Estimates from a network trained on simulations for possibly hypothetical materials

With ML-r²SCAN+rVV10, we obtain for amorphous hafnium calcium scandium oxide (Hf0.8Ca0.13Sc0.07O1.835) (remark: a learned potential made the glass) a gravimetric density of 8.38 g cm⁻³.

Calculations on a-Sb-Se-Te-In (30 at.% Se, 20 at.% Te and 18 at.% In, balance Sb) with ML-r²SCAN+rVV10 (remark: a learned potential made the glass) yield a gravimetric density of 5.73 g cm⁻³.

With ML-r²SCAN+rVV10, we obtain for a-Ge-Hf-Ti-O (cation ratio Ge:Hf:Ti = 61:24:15) (remark: a learned potential made the glass) a gravimetric density of 5.12 g cm⁻³.

Calculations on amorphous yttrium hafnium zirconium oxide (Y0.46Hf0.28Zr0.26O1.77) with ML-r²SCAN+rVV10 (remark: a learned potential made the glass) yield a gravimetric density of 6.49 g cm⁻³.